These calculated values have been blurred a little, so none is exact

We ran approximate HSE06 on Sr on Hf's site next to W on Hf's site in HfZrO4 (Pc) (an ordered alloy) and found that its binding energy of the complex for neutral pair from neutral constituents (isolated defects minus complex) is 5.18 eV.

We ran approximate HSE06 on a Si–C defect pair (Si_Hf–C_O) in o-hafnium oxide (Pca2₁) (remark: the host may rearrange around C_O–Si_Hf(+6); C_O–Si_Hf(+6) may not be converged; the host may rearrange around C_O(+6); C_O(+6) may not be converged) and found that its binding energy of the complex for (C_O-Si_Hf)[+6] from C_O[+6] + Si_Hf[0] (isolated defects minus complex) is 2.13 eV.